1. Cu2S2SeSi (space group Imm2, No. 44), carbon on the silicon site: ML-HSE06 (remark: further charges may be stable) (+/0) CTL above the VBM 0.05 eV
2. Au2O3 (space group Fdd2), F on O's site: ML-HSE06 (remark: further charges may be stable) (+/0) CTL above the VBM 1.53 eV
3. GeO5Pb3 (space group P21, No. 4), vanadium on the germanium site: ML-r2SCAN with HSE06 band edges (remark: further charges may be stable) (+/0) CTL above the VBM 2.53 eV
4. Y2(CN2)3 (space group C2/m), interstitial Li: ML-r2SCAN with HSE06 band edges (remark: further charges may be stable) (+/0) CTL above the VBM 3.25 eV
5. Cd4MgTe5 (space group I-4m2, No. 119), aluminum on the magnesium site: ML-HSE06 (remark: further charges may be stable) (+/0) CTL above the VBM 1.86 eV
6. LaAs2 (lanthanum diarsenide) (space group Cc, No. 9), oxygen on the arsenic site: ML-HSE06 (remark: further charges may be stable) (+/0) CTL above the VBM 0.48 eV
7. As3Ca2Ge2P (space group C2, No. 5), phosphorus-on-calcium antisite: ML-DD-RSH-CAM (remark: further charges may be stable) (+/0) CTL above the VBM 0.70 eV
8. rhodium(III) oxide(II), silicon on the oxygen site: ML-r2SCAN with HSE06 band edges (remark: further charges may be stable) (+/0) CTL above the VBM 1.20 eV
9. CuLiO (space group I4/mmm, No. 139), zirconium on the copper site: ML-r2SCAN with HSE06 band edges (remark: further charges may be stable) (+/0) CTL above the VBM 1.74 eV
10. Ag2HgGeS4 (space group Pc), F on S's site: ML-r2SCAN with HSE06 band edges (remark: further charges may be stable) (+/0) CTL above the VBM 1.51 eV
11. As4HgMgSn2 (space group I-4, No. 82), scandium on the mercury site: ML-r2SCAN+rVV10 with HSE06 band edges (remark: further charges may be stable) (+/0) CTL above the VBM 0.42 eV
12. SiS2 (silicon disulfide) (space group I4/mcm, No. 140), sulfur-on-silicon antisite: ML-HSE06 (remark: further charges may be stable) (+/0) CTL above the VBM 0.87 eV
13. mullite-type Al4Bi2O9, selenium on the bismuth site: ML-DD-RSH-CAM (remark: further charges may be stable) (+/0) CTL above the VBM 2.92 eV
14. BaP10 (space group Cmc21, No. 36), silicon on the phosphorus site: ML-HSE06 (remark: further charges may be stable) (+/0) CTL above the VBM 0.75 eV
15. SrGa2As2 (space group P2/m), Ge on As's site: ML-HSE06 (remark: further charges may be stable) (+/0) CTL above the VBM 0.01 eV
16. Li2In2SeS3 (space group C2), I on Se's site: ML-r2SCAN+rVV10 with HSE06 band edges (remark: further charges may be stable) (+/0) CTL above the VBM 2.58 eV